Learned estimates of DFT results for real and hypothetical materials (not first-principles results)

GaN2Rh (I-42d) / ML-DFT-r2SCAN / directionally averaged lattice thermal conductivity κl at 300 K for a monoisotopic composition (Peierls–Boltzmann equation, r2SCAN) 45 W/(m K)
amorphous 74.2SiO2·18.9Sc2O3·6.9Al2O3 / ML-DFT-r2SCAN (remark: a learned potential made the glass) / energy of formation per atom -3.14 eV per atom
orthorhombic BaAu2P4(001)/TiO2(110) [P42/mnm] junction / ML-r2SCAN+rVV10 (remark: this method failed a lab check) / work of separation per unit area 0.79 J/m^2
FeSiY2 (Amm2) / ML-DFT-r2SCAN / electrical resistivity at 300 K 104 μΩ·cm
CeMg2O6Pb (10-14) (R3) / ML-DFT-r2SCAN / surface formation energy 1.15 J/m^2
CuRhTe2 (P3m1) / ML-DFT-r2SCAN / estimated energy band gap 0.00 eV
Ga2RhTi2 (I4/mmm) / ML-DFT-r2SCAN / rigidity modulus 66 GPa
Ti2AlC on Ge(001) / ML-r2SCAN with HSE06 band edges (remark: this method failed a lab check) / n-SBH 0.43 eV